Q: What does ML-r2SCAN give for Fe/ZnTe(110)?
A: The interface energy per unit area is 3.5 J/m2.

Task: estimate the ML-r²SCAN+U on a learned potential's paths result for V_O migration in LaSiO3 (space group Pnma) (ion charge: -2, path: the easiest).
Answer: migration barrier E_m 0.8 eV

Task: estimate the ML-r2SCAN result for CdLi2Sr4I2O13 (space group Cm).
Answer: estimated E_gap 2.5 eV

Task: estimate the ML-r²SCAN+rVV10 result for BN(110) (F-43m) with a K(110) (Im-3m) overlayer (remark: this method failed a lab check).
Answer: work of separation (WoS) 0.5 J/m2

Q: What does ML-r²SCAN+rVV10 with HSE06 band edges give for a SrTl(110) (Pm-3m) contact to PbSe(110) (Fm-3m) (remark: this method failed a lab check)?
A: The electron Schottky barrier is -0.4 eV.

Task: estimate the ML-r²SCAN+rVV10 result for Sc2O3(100) (Ia-3) with a MgCN2(01-12) (R-3m) overlayer (remark: this method failed a lab check).
Answer: work of separation (WoS) 1.2 J/m2

Q: What does ML-HSE06 give for a S vacancy in Ag2CaS2 (space group P-3m1) (remark: further charges may be stable)?
A: The (0/−) thermodynamic transition level above the valence band edge is 2.2 eV.

Q: What does ML-r²SCAN+rVV10 with HSE06 band edges give for a V(111) (Im-3m) contact to Co3O4(100) (Fd-3m) (remark: this method failed a lab check)?
A: The electron Schottky barrier is 1.3 eV.